| compound | space group | system | theory | remark | result |
|---|---|---|---|---|---|
| Si$_{15}$Ge$_{11}$As$_{11}$Te$_{63}$ glass | - | - | ML-r²SCAN+D3 | a learned potential made the glass | formation energy 0.06 eV/atom |
| YSbSe$_{4}$ | P2$_{1}$/c | - | ML-r²SCAN+rVV10 | without LO-TO splitting | highest zone-center phonon 236 cm-1 |
| MgW$_{2}$ | Pmma | - | ML-r2SCAN | - | estimated band gap 0.00 eV |
| In$_{6}$Ba$_{4}$O$_{13}$ | Iba2 | (010) surface plane, from the bulk band edges | ML-r2SCAN | - | ionization potential 5.48 eV |